ScNi4Si (No. 194) / ML-DFT-r2SCAN / plasma frequency ωp: 4.0 eV
orthorhombic BaGeO3(001) covered by B2 VTc(111) / ML-r2SCAN+rVV10 with HSE06 band edges (remark: this method failed a lab check) / barrier height ΦBn: 0.4 eV
trigonal PtSe2(0001)/cubic ZnS(110) interface / ML-r2SCAN+rVV10 (remark: this method failed a lab check) / work of separation W_sep: 0.3 J m-2
Cu3Au(111)/ML PdSe2 junction / ML-r2SCAN+rVV10 with HSE06 band edges (remark: this method failed a lab check) / barrier height ΦBn: 0.9 eV
Li6Ca3ZnP2N8 (P1) / ML-DFT-r2SCAN / shear modulus G: 69 GPa
TiMnCu2Te4 (No. 47) / ML-DFT-r2SCAN (remark: without LO-TO splitting) / highest Γ-point phonon frequency: 231 1/cm
Ba2Mn2SnAs4 (P21), interstitial S / an ML model of the study of a defect (r2SCAN, against HSE06's band edges) (remark: further charges may be stable) / defect formation energy for a midgap Fermi level, minimized over the allowed atomic chemical potentials: 1.9 eV
KU4Hf5P10 (No. 166) / ML-DFT-HSE06 / estimated bandgap energy: 0.0 eV